germanium(IV) selenide in P21/c, germanium-site antimony (SbGe), under the most favorable growth conditions for the defect
functional: ML-r2SCAN+rVV10 with HSE06 band edges
remark: further charges may be stable
formation energy with the Fermi level at midgap: 0.98 eV